This document contains no calculations or measurements, only machine-learned estimates of what each named method would give. Some random noise has been added.

Estimated work of separation for a film of NiAl(110) on TiB(210) (FeB structure) with 6.4 atoms of Al per square nanometre at the interface (remark: not checked against measurements) (ML-r2SCAN): 2.4 J/m².
Entry for Bi on the As sublattice immediately neighbouring Y on the Ga sublattice in InGaAs2 (P-4m2): ML-HSE06 binding energy (cost of moving the two defects far apart, all species neutral) = 0.6 eV.
Note that the ML-r2SCAN work of separation (relaxed separated slabs minus the joined interface, per unit area, with the impurity on its preferred side) for a film of Mo(110) on Co2Si-type Ni2Si(100) with a sheet density of 1.3e15 O atoms per cm² at the interface (remark: not checked against measurements) is 0.78 J/m².
For the Mn_i defect at the Ge(110) face beneath a layer of Au (remark: an idealized interface), the dopant segregation energy at the ML-r2SCAN level of theory is -1.9 eV.
The table lists the ML-r2SCAN relaxed work of separation (cost per unit area of detaching the film, with the impurity on the more favourable face) for rock salt-type TiC(110) covered first with a sheet density of 3.8e14 B atoms per cm² and then with Re(0001) (remark: not checked against measurements) as 4.5 J/m2.
Density functional theory with ML-HSE06 puts the binding energy (separated minus paired, all defects neutral) for substitutional Li on the Ge site and Zr on the Si sublattice in adjacent positions in the SiGe lattice at 3.03 eV.
The ML-HSE06 functional places the total neutral-cluster binding energy for a vacancy decorated with one Sb and one Al on adjacent substitutional sites in silicon at 3.51 eV.
We report the ML-HSE06 pair binding energy (neutral charge states, negative if unbound) for a substitutional Se atom paired with substitutional Co at nearest-neighbour distance in Si (Fd-3m) as about 1.8 eV.
The segregation energy per atom (most stable interface position minus a position inside the semiconductor) for an extra N atom between lattice sites at the buried interface of V3Si (A15)-covered SiGe(001) (remark: an idealized interface), according to ML-r2SCAN, is -2.3 eV.
ML-r2SCAN+rVV10 puts the relaxed work of separation for CuAu(101) bonded to cuprite-type Cu2O(111) with H at 7.5 atoms per nm² in between (remark: this method failed a lab check: a work of adhesion's change between two substrates) at 1.3 J/m2.
Using ML-HSE06, we find that the neutral binding energy (referenced to the two isolated neutral defects, positive if pairing is favoured) for interstitial Cu adjacent to Pd at a site normally held by Si in SiGe (F-43m) is about 2.28 eV.
The table lists the ML-r2SCAN+rVV10 relaxed work of adhesion for AgMg(110) on Mg-ended MgB2(0001) (aluminium diboride structure) with B impurities at 1.3e15 cm⁻² where the two meet (remark: this method has passed no lab check, and failed one on pairs that react) as 2.0 J/m².
